PdBrF exhibits an ML-estimated stiffness coefficient C13 of 29.7 GPa.